Learned estimates of DFT results for materials that may not exist (not calculations).

Calculations on Cu2 Ge1 Lu2 (310) in No. 127 with ML-DFT (r2SCAN) yield a γ_surf of 1.39 J m⁻².
Calculations on the (100) surface of HoVB4 in Cmmm with ML-DFT (r2SCAN) yield a γ_surf of 2.94 J m⁻².
With ML-DFT-PBEsol, we obtain for F1 Sc2 (111) in No. 136 a γ_surf of 1.08 J m⁻².
Calculations on Ho2 Mn1 O14 S2 Te2 (001) in No. 2 with ML-DFT (r2SCAN) yield a γ_surf of 0.48 J m⁻².
Calculations on Mg1 Sb1 Sn2 Sr2 (01-12) in No. 156 with ML-r2SCAN+rVV10 yield a γ_surf of 0.67 J m⁻².
With ML-r2SCAN+rVV10, we obtain for Ni6 O8 Ti1 (111) in No. 216 a γ_surf of 1.99 J m⁻².
With ML-DFT (r2SCAN), we obtain for F8 Na3 Re1 (001) in No. 139 a γ_surf of 0.30 J m⁻².
Calculations on As1 Br1 O4 Te1 (111) in No. 85 with ML-DFT (r2SCAN) yield a γ_surf of 0.25 J m⁻².